Surrogate-model predictions for real and hypothetical materials:

| crystal | symmetry | case | method | remark | result |
|---|---|---|---|---|---|
| SrF2 (110) with an AgYTe2 (100) overlayer | - | - | ML-r2SCAN+rVV10 with HSE06 band edges | - | VBM of the film relative to the substrate 3.56 eV |
| SnBe2 | P6/mmm | (11-22) surface | ML-r2SCAN | - | work function φ 4.37 eV |
| Ga3AlP4 | I-42m | Si on Al's site | an ML model of the study of a defect (r2SCAN, against HSE06's band edges, with one trapped carrier's self-interaction removed) | further charges may be stable | defect formation energy (DFE) with E_F at the center of the band gap, under defect-favoring growth conditions 0.10 eV |
| K2Cr3N2O14 | R-3 | - | ML-r2SCAN+rVV10 | - | estimated bandgap 2.10 eV |
| CsNaSi6As6 | P21/m | - | ML-r2SCAN+rVV10 | - | incompressibility 29.4 GPa |
| Sr2AuPt7B2 | R-3m | - | ML-r2SCAN | - | enthalpy of formation -0.70 eV per atom |
| CsTi3InBi4 | P6/mmm | (10-10) surface | ML-r2SCAN | - | C adsorption energy (r2SCAN) 2.71 eV |
| RhSnBr5 | P21 | - | ML-r2SCAN | - | estimated bandgap 1.67 eV |
| BePd on Si (111), with segregated Ge | - | - | ML-r2SCAN | - | areal energy density of the interface 0.51 J m-2 |
| BaSr4Mg3As4O2 | C2/m | (31-4) surface, from the bulk band edges | ML-r2SCAN | - | E_vac − E_VBM 3.38 eV |
| TiN (100)/single-layer WSe2 contact | - | - | ML-r2SCAN+rVV10 | - | W_ad (unrelaxed) 0.64 J m-2 |
| GeOxNy glass (O:N = 72:28) | - | - | an ML model of a learned potential | - | mass density 3.74 g/cm³ |